The numbers that follow are not calculations or measurements: all are machine-learned estimates of what the specified method would give. Some random noise has been added.

For the stepwise interstitial binding energy of an extra sulfur atom between lattice sites trapped by a vacancy decorated with four B on adjacent substitutional sites in diamond-cubic germanium (Fd-3m) (remark: all defects neutral), estimated HSE06 yields 4.5 eV.
Entry for a Si atom occupying an O lattice site next to a Cu atom occupying a Hf lattice site (Si_O–Cu_Hf) in Hf1 O4 Zr1 (Pc, chemically ordered alloy): estimated HSE06 binding energy (positive if they attract) (between neutral defects) = 4.7 eV.
The short answer is that the estimated r²SCAN+rVV10 relaxed film-substrate work of separation for the Sb(0001)/X1 oxyorthosilicate-type La2SiO5(100) stack with an amount of chromium equivalent to 0.83 ML between the layers (remark: this method failed a lab check: a work of adhesion's change between two substrates) is 0.39 J/m².
In this work, the segregation energy for aluminum on the Si sublattice at the interface that Si(111) forms with RhSn (remark: an idealized interface) at the estimated r2SCAN level is -1.78 eV.
The value we adopt for the estimated r²SCAN+rVV10 film-substrate work of separation (including relaxation, with the impurity remaining on the surface where it is more stable) of the Pd(001)-on-X2 oxyorthosilicate-type Y2SiO5(-111) interface carrying manganese at an areal density of 13.2 nm^-2 (remark: this method failed a lab check: a work of adhesion's change between two substrates) is 2.2 J/m².
